Surrogate-model predictions

{"compound": "6H SiC(101̄0)/hexagonal AlN(101̄0) interface", "method": "ML-r²SCAN+rVV10", "ideal work of separation [J/m2]": 4.41}
{"compound": "hexagonal Ti₂AlN(0001)/orthorhombic Cs₂S₃(110) interface", "method": "ML-r²SCAN+rVV10", "remark": "this method failed a lab check: work of separation", "ideal work of separation [J/m2]": 1.45}
{"compound": "Ca(111)/B-ended YB₂(0001) (aluminium diboride type) interface", "method": "ML-r²SCAN+rVV10", "remark": "this method has passed no lab check, and failed one on pairs that react", "ideal work of separation [J/m2]": 3.76}
{"compound": "C2/m Ni3Sn4(100) on P-3m1 Sc2C(01-11)", "method": "ML-r²SCAN+rVV10", "ideal work of separation [J/m2]": 2.98}
{"compound": "cubic Pt(111)/rhombohedral MgTiO₃(011̄2) interface", "method": "ML-r²SCAN+rVV10", "remark": "this method failed a lab check: work of separation", "ideal work of separation [J/m2]": 1.64}
{"compound": "Fm-3m InTe(100) on Pm-3m TmTl(111)", "method": "ML-r²SCAN+rVV10", "ideal work of separation [J/m2]": 1.8}
{"compound": "Fd-3m ZrMo2(100) on P63/mmc Cd(10-10)", "method": "ML-r²SCAN+rVV10", "ideal work of separation [J/m2]": 3.02}
{"compound": "P63mc ZnO(10-10) on Fd-3m Si(100)", "method": "ML-r²SCAN+rVV10", "ideal work of separation [J/m2]": 1.6}
{"compound": "Fm-3m Ag(111) on Cmcm TiSi2(010)", "method": "ML-r²SCAN+rVV10", "ideal work of separation [J/m2]": 2.31}
{"compound": "cubic Li(110)/cubic AlSb(111)A interface", "method": "ML-r²SCAN+rVV10", "remark": "this method failed a lab check: work of separation", "ideal work of separation [J/m2]": 1.36}
{"compound": "hexagonal Os(101̄0)/cubic ThTe(110) interface", "method": "ML-r²SCAN+rVV10", "ideal work of separation [J/m2]": 3.43}
{"compound": "cubic Ir(110)/cubic YbIn(111) interface", "method": "ML-r²SCAN+rVV10", "ideal work of separation [J/m2]": 3.78}
{"compound": "tetragonal ZrSiSe(001)/cubic Bi₁₂GeO₂₀(100) interface", "method": "ML-r²SCAN+rVV10", "remark": "this method failed a lab check: work of separation", "ideal work of separation [J/m2]": 0.43}
{"compound": "P-3m1 MgBe2N2(10-11) on Fm-3m MgO(100)", "method": "ML-r²SCAN+rVV10", "ideal work of separation [J/m2]": 1.71}
{"compound": "Pm-3m PdCu3(100) on Fd-3m LaNi2(100)", "method": "ML-r²SCAN+rVV10", "ideal work of separation [J/m2]": 3.37}
{"compound": "cubic Ta(100)/cubic TiN(100) interface", "method": "ML-r²SCAN+rVV10", "ideal work of separation [J/m2]": 2.9}
{"compound": "Fm-3m AcH2(111) on Pnma Pt2Ge3(100)", "method": "ML-r²SCAN+rVV10", "ideal work of separation [J/m2]": 2.13}
{"compound": "cubic SmRh(100)/hexagonal Nb₃Se₄(101̄0) interface", "method": "ML-r²SCAN+rVV10", "ideal work of separation [J/m2]": 2.46}
{"compound": "Pm-3m YMg(100) on Cmcm ScGe2(001)", "method": "ML-r²SCAN+rVV10", "ideal work of separation [J/m2]": 2.68}
{"compound": "cubic VRh₃(111)/hexagonal TiB₂(0001) interface", "method": "ML-r²SCAN+rVV10", "ideal work of separation [J/m2]": 5.92}
{"compound": "tetragonal MnIr(101)/rhombohedral PtTe(0001) interface", "method": "ML-r²SCAN+rVV10", "ideal work of separation [J/m2]": 1.69}
{"compound": "Pd(001)/CoSi₂(111) (fluorite type) interface", "method": "ML-r²SCAN+rVV10", "remark": "this method has passed no lab check, and failed one on pairs that react", "ideal work of separation [J/m2]": 4.24}
{"compound": "CoAl(110) on LaAlO3(11−20) (rhombohedral perovskite structure)", "method": "ML-r²SCAN+rVV10", "remark": "this method failed a lab check: a work of adhesion's change between two substrates", "ideal work of separation [J/m2]": 1.33}
{"compound": "P42/mnm MgTa2O6(101) on P2/c ScTaO4(010)", "method": "ML-r²SCAN+rVV10", "ideal work of separation [J/m2]": 1.31}
{"compound": "cubic Rb₂Te(110)/tetragonal CuInSe₂(110) interface", "method": "ML-r²SCAN+rVV10", "ideal work of separation [J/m2]": 0.59}
{"compound": "cubic Na(100)/trigonal Ta₂C(0001) interface", "method": "ML-r²SCAN+rVV10", "ideal work of separation [J/m2]": 1.33}
{"compound": "orthorhombic Cr₃C₂(001)/cubic Ra(110) interface", "method": "ML-r²SCAN+rVV10", "ideal work of separation [J/m2]": 1.6}
{"compound": "cubic AlSb(110)/cubic RbCaF₃(110) interface", "method": "ML-r²SCAN+rVV10", "ideal work of separation [J/m2]": 1.13}
{"compound": "hexagonal FeSn(101̄0)/cubic Pt(100) interface", "method": "ML-r²SCAN+rVV10", "ideal work of separation [J/m2]": 3.58}
{"compound": "R-3m RbDyO2(10-11) on Cmc21 Bi2SiO5(110)", "method": "ML-r²SCAN+rVV10", "ideal work of separation [J/m2]": 1.03}
{"compound": "Fm-3m TiN(100) on I4/mcm Zr2Si(001)", "method": "ML-r²SCAN+rVV10", "ideal work of separation [J/m2]": 3.09}
{"compound": "cubic Nb₃Sn(100)/rhombohedral Ti₅Al₂C₃(0001) interface", "method": "ML-r²SCAN+rVV10", "ideal work of separation [J/m2]": 3.92}